# Learned estimates of DFT results for real and hypothetical materials

crystal  space group  method  real part ε_1 of the complex permittivity for 633 nm light
Sr2NiIrGe2  P-4m2, No. 115  ML-DFT (r2SCAN)  -2
Pd8Ti2Al  Pmma, No. 51  ML-DFT (r2SCAN)  4
LaTm3Mn3Al4PtN4  R3m, No. 160  ML-DFT (r2SCAN)  3
AuMn4S8  F-43m  ML-DFT (r2SCAN)  7